Surrogate-model predictions

Within ML-estimated HSE06, S at a site normally held by O with the Ti-on-Hf substitution as its nearest neighbour in o-HfO2 (space group Pca21) is found to have a neutral-state association energy of 0.79 eV.
Within surrogate HSE06, a nearest-neighbor pair of Ti substituting for Al and a Li atom occupying an Al site in α-Al2O3 is found to have a binding energy (attraction positive) for Li_Al(+1) + Ti_Al(+1) → Li_Al–Ti_Al(+2) of -0.01 eV.
Interstitial N paired with an interstitial Cl atom at nearest-neighbour distance in 4H-SiC (space group P63mc) was studied in estimated HSE06 (remark: shallow levels aren't counted), where its 0/-2 level relative to the VBM equals 3.13 eV.
Within ML-HSE06, K substituting for Si as a nearest neighbour of Hf on the Si sublattice in quartz (SiO2) (space group P3221) (remark: shallow levels aren't counted) is found to have a ε(0/-1) − E_V of 1.84 eV.